Crystal; Space group; System; Theory; Remark; Result
hexagonal CdS(10-10)/Ge(111) heterojunction, lattice match 2; -; -; ML-r²SCAN+rVV10 with HSE06 band edges; -; valence offset (film less substrate) -1.81 eV
Cs6MoW2O12; R-3; (10-17) surface; ML-r2SCAN; -; surface energy 0.17 J/m²
Ce2Al7; Imma; -; ML-r2SCAN; -; plasma frequency 2.60 eV
AcHo3H12F24; R3m; -; ML-r2SCAN; 4f levels left out; predicted band gap 7.65 eV
Sr26CaO27; Fm-3m; (111) surface, from the bulk band edges; ML-HSE06; -; ionization potential 3.83 eV
Sr2Hf3O8; Cmmm; -; ML-HSE06; -; electronic permittivity 3.69
BaSrSeS; R3m; -; ML-HSE06; -; predicted band gap 3.00 eV
Ga0.125In0.875As–In0.75Ga0.25As0.375P0.625 heterointerface, (001) orientation, at the in-plane lattice constant of InP; -; -; ML-HSE06+SOC; this method failed a lab check; hole barrier from the first layer into the second 0.34 eV
P-3m1 Ta2C(0001) on R-3m PdCoO2(0001); -; -; ML-r²SCAN+rVV10; this method failed a lab check; work of separation 6.50 J/m²
non-crystalline La2O3-Al2O3-SiO2-Ta2O5 (molar ratio 38:20.7:34.7:6.6); -; -; ML-r2SCAN; a learned potential made the glass; formation energy -3.40 eV/atom
non-crystalline Te50Ge38Si12; -; -; an ML model of a learned potential; -; density 4.98 g/cm³
Cu(111) on PbWO4(001) (scheelite structure); -; -; ML-r²SCAN+rVV10; this method failed a lab check; work of separation 0.65 J/m²